Machine-learning estimates, not calculations

Compound	Method	Remark	Work of separation [J/m²]
Pb(001) on Ni2Si(210) (Co2Si structure)	ML-predicted r2SCAN+rVV10	this method has passed no lab check, and failed one on pairs that react	1.68
VSi-terminated V3Si(001) (A15 structure) covered by Na(110)	ML-predicted r2SCAN+rVV10	this method has passed no lab check, and failed one on pairs that react	1.34
TbMg(100) [Pm-3m]/InTe(100) [Fm-3m]	ML-predicted r2SCAN+rVV10	-	2.26
MnAs(10-10) [P6_3/mmc]/AlGaN2(100) [Pmc2_1] [wurtzite (11-20)]	ML-predicted r2SCAN+rVV10	this method failed a lab check: work of separation	1.08
C(001) (diamond structure) covered by Sb(0001)	ML-predicted r2SCAN+rVV10	this method failed its lab check	0.6
Zr(0001) [P6_3/mmc]/SrCu2O2(100) [I4_1/amd]	ML-predicted r2SCAN+rVV10	this method failed a lab check: work of separation	2.38
LaCuO2(01-12) [R-3m]/CaH2(011) [Pnma]	ML-predicted r2SCAN+rVV10	-	1.18
ThP(100) [Fm-3m]/Ta5B6(111) [Cmmm]	ML-predicted r2SCAN+rVV10	-	2.6
P63/mmc PtSn(10-11) on I4/mmm Ba2ZnN2(001)	ML-predicted r2SCAN+rVV10	this method failed a lab check: work of separation	1.71
ScGe2(010) [Cmcm]/Rh(100) [Fm-3m]	ML-predicted r2SCAN+rVV10	-	4.98
Sr(10-11) [P6_3/mmc]/ThOTe(001) [P4/nmm]	ML-predicted r2SCAN+rVV10	this method failed a lab check: work of separation	0.99
PrMg(100) [Pm-3m]/YGe3(010) [Cmcm]	ML-predicted r2SCAN+rVV10	-	3.16
P63/mmc Sr(0001) on Fm-3m Ag(111)	ML-predicted r2SCAN+rVV10	-	1.62
B2O3(01-11) [P3_121]/HfO2(110) [Fm-3m]	ML-predicted r2SCAN+rVV10	-	1.16
TaC(100) [Fm-3m]/HgIn(10-14) [R-3m]	ML-predicted r2SCAN+rVV10	-	1.19
Fe4N(100) [Pm-3m]/LaCu2(0001) [P6/mmm]	ML-predicted r2SCAN+rVV10	-	3.51
CuSe2(001) [Pnnm]/MgV2O6(001) [C2/m]	ML-predicted r2SCAN+rVV10	this method failed a lab check: work of separation	0.34
Mo3Te4(10-11) [R-3]/AlTaO4(010) [Pbcn]	ML-predicted r2SCAN+rVV10	this method failed a lab check: work of separation	0.49
ZnO(10-10) [P6_3mc]/BaHI(001) [P4/nmm]	ML-predicted r2SCAN+rVV10	-	0.38
Pm-3m NiAl(110) on I4/mmm NbPd3(101)	ML-predicted r2SCAN+rVV10	-	3.87
IrGe(101) [Pnma]/YGa2(11-20) [P6/mmm]	ML-predicted r2SCAN+rVV10	-	2.95
Bi(01-12) [R-3m]/CaZrO3(100) [Pnma]	ML-predicted r2SCAN+rVV10	this method failed a lab check: work of separation	0.46
PtSi(100) [Pnma]/VB2(10-12) [P6/mmm]	ML-predicted r2SCAN+rVV10	-	3.34
Ni3P(110) [I-4]/PtIn2(110) [Fm-3m]	ML-predicted r2SCAN+rVV10	-	2.14
LuMg(100) [Pm-3m]/Cd(0001) [P6_3/mmc]	ML-predicted r2SCAN+rVV10	-	2.17
GaAs(100) [F-43m]/TiCoSb(110) [F-43m]	ML-predicted r2SCAN+rVV10	-	1.83
Ti2GaC(0001) [P6_3/mmc]/Zr2N2S(0001) [P6_3/mmc]	ML-predicted r2SCAN+rVV10	this method failed a lab check: work of separation	3.74
Ta(100) [Im-3m]/TbNiSb(110) [F-43m]	ML-predicted r2SCAN+rVV10	this method failed a lab check: work of separation	3.09
NbGa3(112) [I4/mmm]/BiOF(001) [P4/nmm]	ML-predicted r2SCAN+rVV10	this method failed a lab check: work of separation	0.89
ZrC(100) [Fm-3m]/Cu3TaTe4(100) [P-43m]	ML-predicted r2SCAN+rVV10	this method failed a lab check: work of separation	0.93
Fm-3m Au(100) on Fm-3m Co(110)	ML-predicted r2SCAN+rVV10	-	3.24
Al(111) [Fm-3m]/NbGa3(112) [I4/mmm]	ML-predicted r2SCAN+rVV10	-	2.4